Predictions of a model fitted to DFT for materials that may not exist

Formula & Space group & Case & Theory & Remark & Result \\
\hline
Sr₀.₅Pb₀.₅Zr₀.₂₅Sn₀.₇₅O₃–KNbO₃ heterointerface grown on BiLuO₃(001) & - & - & an ML model of a dielectric-dependent hybrid + SOC & this method failed a lab check & electron barrier from Sr₀.₅Pb₀.₅Zr₀.₂₅Sn₀.₇₅O₃ into KNbO₃ -1.84 eV \\
La₃BiSe₂ & #71 & (001) surface plane & ML-r2SCAN & - & electron work function 2.48 eV \\
PbAu₃Se₄ & #221 & neutral vacancy on the selenium sublattice (V(Se)), Se-rich conditions & ML-r²SCAN+rVV10 & - & ΔEf 0.85 eV \\
NaSCN & Pnma & C migration by the interstitial mechanism, charge: 2, path: the easiest & ML-HSE06 on a learned potential's paths & - & activation energy for migration 0.42 eV \\
Be4Ge5Te6Mo3O12 & R-3m & temperature: 300 & ML-r²SCAN+rVV10 & - & κL (avg., isotopically pure, 300 K, r2SCAN-BTE) 11.0 W/mK \\
amorphous Zr81Bi19 oxide & - & - & ML-r²SCAN+rVV10 & a learned potential made the glass & Young's modulus E 117 GPa \\
GdScBr₆ & #5 & - & ML-r²SCAN+rVV10 & - & formation energy -2.02 eV per atom \\
monolayer PtS2 on Re(10-10) & - & - & ML-r²SCAN+rVV10 & - & ideal work of separation (unrelaxed) 4.49 J m-2 \\
Zn₂PoO₃ & #33 & - & ML-r2SCAN & - & estimated band-gap energy 1.46 eV \\
Mg₃Pt₈Ge & #160 & - & ML-r2SCAN & - & bare plasma frequency ωpl 3.99 eV \\
amorphous As23Sb15Te48Se14 & - & - & ML-r²SCAN+rVV10 & a learned potential made the glass & ΔEf 0.04 eV per atom \\
Cu₂CoYS₄ & #121 & - & ML-r2SCAN & - & estimated band-gap energy 0.10 eV \\
Y2Ti(NbO4)2(TeO3)2 & P-1 & (111) surface & ML-r2SCAN & - & γ_surf 0.76 J m-2 \\
Li₄ZnN₂ & #166 & vacancy on the nitrogen sublattice (V(N)), Δμ at the growth limit of lowest defect ΔHf & ML-r²SCAN with HSE06 band edges & further charges may be stable & formation energy for EF in the middle of the band gap 0.52 eV \\
YCo(BO₃)₂ & #164 & - & ML-r2SCAN & - & compression modulus 192 GPa \\
Ir₃Si(110)/Cu₃Al(100) & - & - & ML-r²SCAN+rVV10 & this method failed a lab check & W_sep 4.46 J m-2 \\